Q: What does ML-DFT-r2SCAN give for the Mo3Ni/a-SiO2 interface (remark: a learned potential made the glass)?
A: The unrelaxed W_sep is 1.40 J m⁻².

Q: What does ML-DFT-r2SCAN give for V(N)^{0} in monoclinic BaZrMoN4 (P2_1/m, monoclinic) (N-rich)?
A: The formation energy is 2.42 eV.